Estimated by a model fitted to DFT

ML-HSE06 run on rutile GeO2, first-neighbour pair formed by one La atom in place of a host Ge atom and Cl at an interstitial site finished: binding energy (attraction positive) for La_Ge(-1) + Cl_i(-1) → La_Ge–Cl_i(-2) = 0.44 eV
estimated HSE06 run on wurtzite ZnO (space group P63mc), nearest-neighbour configuration of substitutional Cu on the Zn site and Re substituting for Zn finished: neutral-state association energy = 0.63 eV
ML-predicted HSE06 run on monoclinic ZrO2 (space group P21/c), N at an O site next to a Re atom occupying a Zr site finished: fixed-charge binding energy for N_O(+4) + Re_Zr(+3) → N_O–Re_Zr(+7) = -1.88 eV
ML-predicted HSE06 run on InP, He atom at an interstitial site with charge 0, zinc-blende finished: migration barrier = 0.79 eV